ML-HSE06 predicts that the (010) surface of Bi2Fe2Al2O9 (Pbam) (from the bulk band edges) has an ionisation energy of 6.4 eV.